| crystal | symmetry | theory | incompressibility [GPa] |
|---|---|---|---|
| SnTe2 | P-1 | ML-r2SCAN+rVV10 | 17.6 |